# ML estimates for possibly hypothetical materials (not calculations)

[ML-GGA-PBEsol] RbLa3Pd4Pt4 (R3m): formation energy = -0.72 eV/atom
[ML-r2SCAN+U] La2YbGe3Ru3F3 (F-43m): plasma frequency = 1.41 eV
[ML-r2SCAN+rVV10] TaB2 (10-12)/PbO (100), coincidence cell 2 (remark: this method failed a lab check): work of separation = 1.13 J/m²
[ML-r2SCAN meta-GGA] Ir(Y) alloy at 450 K: free energy of segregation to grain boundaries = -1.50 eV
[an ML model of the study of a defect (r2SCAN, against HSE06's band edges)] ordered Hg0.75Cd0.25Se (Pmn21), H in an interstitial position (H_{i}) (remark: further charges may be stable): defect's formation energy in mid-gap, under the growth that favours it = 0.65 eV
[ML-HSE06 on a learned potential's paths] ordered CsSe0.5S0.5 (P31m), Cs diffusion via vacancies, ion charge: 2, path: the easiest: migration barrier = 0.30 eV
[ML-HSE06 hybrid DFT] LiMnInHgI6 (P-3m1): electronic permittivity = 4.84
[ML-HSE06 hybrid DFT] GaAg2BS4 (I-4), S-on-Ga antisite (S_{Ga}) (remark: further charges may be stable): transition level above valence band (+1/0) = 0.38 eV
[an ML model of a dielectric-dependent hybrid with spin–orbit coupling] PbHfO3/LaLu0.75Al0.25O3 heterojunction on LaScO3(001) (remark: this method failed a lab check): hole barrier from the first layer into the second = 0.30 eV
[ML-r2SCAN meta-GGA] In2SrBa2O6 (I4/mmm), Sr and In on each other's sites, charge: 0: energy to exchange two nearby atoms = 1.70 eV
[ML-r2SCAN+rVV10] V(110) on HfSi2(111) (C49 structure) (remark: this method failed a lab check): work of separation = 4.15 J/m²
[ML-r2SCAN+rVV10] In5Al5Sb8P2 (Cmc21) (remark: without LO-TO splitting): highest zone-center phonon frequency = 399 cm-1
[ML-r2SCAN meta-GGA] Si (110)/YTe interface, with Sb segregated at the interface: interface energy = 0.41 J/m²
[ML-r2SCAN+rVV10 with HSE06 band edges] antifluorite-type Li2O (110)/Ni (111) interface: electron barrier = 3.62 eV
[ML-DD-RSH-CAM] Ga2CuTe2AuS2 (P21/c), Ga vacancy (V_{Ga}) (remark: further charges may be stable): transition level above valence band (+1/0) = 0.25 eV
[an ML model of the study of a defect (r2SCAN, against HSE06's band edges)] RaGeP2 (Pna21), Mg in an interstitial position (Mg_{i}) (remark: further charges may be stable): defect's formation energy in mid-gap, under the growth that favours it = 2.07 eV
[ML-r2SCAN+rVV10] Rb5ClF4 (C2/m): mean electron effective mass = 0.50 m_e
[ML-r2SCAN meta-GGA] Al4Rh5Sr2 (Fmmm): formation energy = -0.77 eV/atom
[ML-r2SCAN meta-GGA] MgIrTe (P-3m1), (10-11) surface: work function = 4.10 eV
[ML-r2SCAN+rVV10] a-Hf0.44Sn0.14Te0.42 (remark: a learned potential made the glass): Young's modulus = 54 GPa
[ML-r2SCAN meta-GGA] Au5Pd4GaZn2Mg5 (C2/m): plasma frequency = 6.67 eV
[ML-r2SCAN meta-GGA] CuK6SiGeSe8 (P-1): formation energy = -1.04 eV/atom
[ML-r2SCAN meta-GGA] K2PtI6O18 (P-3m1): mean electron effective mass = 4.4 m_e
[ML-RPBE] Pt4CaB (P6/mmm), (0001) surface: adsorption energy of H by RPBE = -0.61 eV
[ML-r2SCAN meta-GGA] Pd9In6Zn2Y6 (Cmcm): bulk modulus = 102 GPa
[ML-r2SCAN with HSE06 band edges] Ti3Ga on In2AsP(110) (remark: this method failed a lab check): electron barrier = -0.13 eV
[ML-r2SCAN+rVV10 with HSE06 band edges] monolayer InSe on Cd(10-10) (remark: this method failed a lab check): electron barrier = 0.14 eV
[ML-r2SCAN meta-GGA] FeAs3S4 (P-1), (100) surface: surface energy = 0.11 J/m2
[ML-r2SCAN+rVV10] Mn4ScSr3O16 (I4/mmm): predicted band gap = 0.00 eV
[an ML model of a calculation of effective masses (r2SCAN on HSE06's structure, without spin-orbit coupling)] Te3SnO8 (P-4m2): mean hole mass = 3.6 mₑ
[ML-r2SCAN meta-GGA] Sb3AsSe6 (R3), (10-14) surface: ionization energy = 5.17 eV
[ML-r2SCAN+rVV10] Sm2SeI2 bilayer (remark: this method failed a lab check): work of separation = 0.221 J/m²